Approximate values from a learned model for materials that may not exist:

compound & symmetry & theory & result \\
\hline
RhZr2Ru & Immm & ML-DFT-r2SCAN & stiffness matrix element C$_{44}$ 58.5 GPa \\
hexagonal Zr$_{12}$Co$_2$CuIrRh$_2$ & P6$_3$/mmc & ML-DFT-r2SCAN & dielectric loss factor ε″ at 633 nm wavelength 24.5 \\
monoclinic La$_8$Al$_2$Ge & C2/m & ML-DFT-r2SCAN & r.m.s. Fermi speed 2.53 ×10⁵ m/s \\
Mo5Ca2Ga5 & P1 & ML-DFT-r2SCAN & ε″ (interband, 2 eV) 23.2 \\
tetragonal Al$_5$GeP$_4$ & I$\bar{4}$ & ML-DFT-r2SCAN & ε″ (interband, 1.25 eV) 2.40 \\
SrMg2CuAu4 & R-3m & ML-DFT-r2SCAN & volume per atom 20.5 Å^3/atom \\
Hf2NiPdCu2Mg2 & P-4m2 & ML-DFT-r2SCAN & mean ε2 over 800–2500 nm (interband only, no Drude term) 34.3 \\
cubic Cr$_6$RhSi & Pm$\bar{3}$ & ML-DFT-r2SCAN & Young's modulus E 242 GPa \\